Estimates for ideal, clean interfaces

compound  functional  remark  W_sep [J m-2]
calcium selenide (100) with a V3B2 (100) overlayer  ML-estimated r2SCAN+rVV10  this method failed a lab check: work of separation  1.71
Pm-3m TaIr3(110) on P63/mmc InGaO3(11-20)  ML-estimated r2SCAN+rVV10  this method failed a lab check: work of separation  2.9
Pmmn Cu3Sn(001) on P4/mmm TiAl(110)  ML-estimated r2SCAN+rVV10  -  2.59
barium iodide (101) with a copper (110) overlayer  ML-estimated r2SCAN+rVV10  this method failed a lab check: work of separation  0.7
hafnium diboride (11-20) with a hafnium tritelluride (001) overlayer  ML-estimated r2SCAN+rVV10  -  1.19
cesium lead fluoride (100) with a silver thiophosphate (100) overlayer  ML-estimated r2SCAN+rVV10  -  0.5
barium telluride (100) with a lanthanum hexaboride (111) overlayer  ML-estimated r2SCAN+rVV10  this method failed a lab check: work of separation  0.75
LiRhO2 (10-14) with a zinc chromite (100) overlayer  ML-estimated r2SCAN+rVV10  -  2.02
cesium hexachloroplumbate(IV) (111) with a rhodium (111) overlayer  ML-estimated r2SCAN+rVV10  this method failed a lab check: work of separation  1.6
I4/mcm W2B(001) on I4/mmm Sr4As2O(001)  ML-estimated r2SCAN+rVV10  this method failed a lab check: work of separation  1.47
VTc (111) with an YbHg (100) overlayer  ML-estimated r2SCAN+rVV10  -  2.95
KInTe2 (110) with a tantalum digermanide (0001) overlayer  ML-estimated r2SCAN+rVV10  this method failed a lab check: work of separation  1.12